Learned estimates of DFT results (not first-principles results):

| Compound | Space group | Case | Theory | Remark | Result |
|---|---|---|---|---|---|
| CdBSbS | R3m | neutral S vacancy, S-rich | ML-r²SCAN | - | formation energy 2.97 eV |
| Cr2 O5 Pb1(112) | Cmcm | - | ML-r2SCAN+rVV10 | - | ionization energy 5.08 eV |
| Ca3 Mn2 O8(0001) | R$\bar{3}$m | - | an ML model of the study of adsorption in HSE06+D4 (starting from r2SCAN's structures) | - | adsorption energy of H by HSE06+D4 -0.82 eV |
| amorphous (Al$_2$O$_3$)$_{0.529}$(ZnO)$_{0.319}$(Nb$_2$O$_5$)$_{0.109}$(P$_2$O$_5$)$_{0.042}$ | - | - | ML-r²SCAN | a learned potential made the glass | static dielectric constant 10.6 |